Estimates for ideal, clean interfaces

Q: What does surrogate r2SCAN+rVV10 give for GaGeTe (0001) (R-3m) on top of BaZnOS (011) (Cmcm)?
A: The work of separation is 0.36 J/m².

Q: What does surrogate r2SCAN+rVV10 give for Mg<sub>2</sub>PN<sub>3</sub> (100) (Cmc2<sub>1</sub>) on top of CdSe (110) (F-43m)?
A: The work of separation is 0.6 J/m².

Task: estimate the surrogate r2SCAN+rVV10 result for PtSe<sub>2</sub> (0001) (P-3m1) on top of AlAsO<sub>4</sub> (0001) (P3<sub>1</sub>21) (remark: this method failed a lab check: work of separation).
Answer: work of separation 0.37 J/m²

Q: What does surrogate r2SCAN+rVV10 give for Fe(110) on Mo-ended SrMoO3(001) (cubic perovskite structure) (remark: this method has passed no lab check, and failed one on pairs that react)?
A: The work of separation is 2.85 J/m².

Task: estimate the surrogate r2SCAN+rVV10 result for Pnnm PtGe2(010) on R-3m RbTbS2(0001) (remark: this method failed a lab check: work of separation).
Answer: work of separation 0.29 J/m²

Task: estimate the surrogate r2SCAN+rVV10 result for LaPb<sub>3</sub> (100) (Pm-3m) on top of ScN (100) (Fm-3m) (remark: this method failed a lab check: work of separation).
Answer: work of separation 0.92 J/m²

Task: estimate the surrogate r2SCAN+rVV10 result for Ni<sub>3</sub>S<sub>2</sub> (10-11) (R32) on top of BaO (100) (Fm-3m) (remark: this method failed a lab check: work of separation).
Answer: work of separation 1.15 J/m²

Task: estimate the surrogate r2SCAN+rVV10 result for P-3m1 MgAl2C2(0001) on R-3m RbDyO2(0001).
Answer: work of separation 0.22 J/m²

Q: What does surrogate r2SCAN+rVV10 give for I41/amd Sn(100) on P-1 Fe3Al2Si3(001) (remark: this method failed a lab check: work of separation)?
A: The work of separation is 2.25 J/m².

Q: What does surrogate r2SCAN+rVV10 give for P6/mmm BaAg5(10-10) on Pnma Ir3Si4(100)?
A: The work of separation is 2.03 J/m².

Q: What does surrogate r2SCAN+rVV10 give for P63/mcm Ta5N6(0001) on Pnma YFeO3(110) (remark: this method failed a lab check: work of separation)?
A: The work of separation is 3.38 J/m².

Task: estimate the surrogate r2SCAN+rVV10 result for PdAs<sub>2</sub> (110) (Pa-3) on top of Pt (110) (Fm-3m).
Answer: work of separation 3.2 J/m²

Q: What does surrogate r2SCAN+rVV10 give for Mg (0001)/Ta-terminated tungsten carbide-type TaN (10−11) (remark: this method has passed no lab check, and failed one on pairs that react)?
A: The work of separation is 2.61 J/m².

Q: What does surrogate r2SCAN+rVV10 give for Pnma IrSi(101) on P4/mmm BaNb4O6(100)?
A: The work of separation is 2.71 J/m².

Task: estimate the surrogate r2SCAN+rVV10 result for PtSe<sub>2</sub> (0001) (P-3m1) on top of KPrS<sub>2</sub> (0001) (R-3m) (remark: this method failed a lab check: work of separation).
Answer: work of separation 0.3 J/m²

Task: estimate the surrogate r2SCAN+rVV10 result for P63/mmc VP(10-10) on Fm-3m ZrN(100).
Answer: work of separation 1.93 J/m²

Task: estimate the surrogate r2SCAN+rVV10 result for LaYO<sub>3</sub> (001) (Pnma) on top of ScNbO<sub>4</sub> (110) (P2/c).
Answer: work of separation 1.62 J/m²

Task: estimate the surrogate r2SCAN+rVV10 result for TiN (100) (Fm-3m) on top of Ti<sub>2</sub>O (10-10) (P-3m1).
Answer: work of separation 3.6 J/m²

Task: estimate the surrogate r2SCAN+rVV10 result for RbTbS<sub>2</sub> (10-11) (R-3m) on top of MoTe<sub>2</sub> (0001) (P6<sub>3</sub>/mmc).
Answer: work of separation 0.22 J/m²

Task: estimate the surrogate r2SCAN+rVV10 result for GaSb (111)A (F-43m) on top of Mg<sub>2</sub>Sn (111) (Fm-3m).
Answer: work of separation 0.94 J/m²

Task: estimate the surrogate r2SCAN+rVV10 result for ThNi<sub>2</sub> (10-11) (P6/mmm) on top of Mg (0001) (P6<sub>3</sub>/mmc).
Answer: work of separation 1.94 J/m²

Q: What does surrogate r2SCAN+rVV10 give for Au (111) (Fm-3m) on top of BaWO<sub>4</sub> (101) (I4<sub>1</sub>/a) (remark: this method failed a lab check: work of separation)?
A: The work of separation is 0.42 J/m².

Q: What does surrogate r2SCAN+rVV10 give for LuVO<sub>4</sub> (100) (I4<sub>1</sub>/amd) on top of MgI<sub>2</sub> (0001) (P-3m1)?
A: The work of separation is 0.26 J/m².

Task: estimate the surrogate r2SCAN+rVV10 result for Zn (0001) (P6<sub>3</sub>/mmc) on top of Ta<sub>3</sub>Al<sub>2</sub>C (100) (P4<sub>1</sub>32).
Answer: work of separation 2.95 J/m²